Estimates for ideal, clean interfaces

KO(110)/BaSnO3(110) interface
functional: ML-estimated r2SCAN+rVV10
work of separation per unit area: 0.94 J/m^2

LaB6(111)/ZnO(11-20) interface
functional: ML-estimated r2SCAN+rVV10
remark: this method failed a lab check: work of separation
work of separation per unit area: 1.51 J/m^2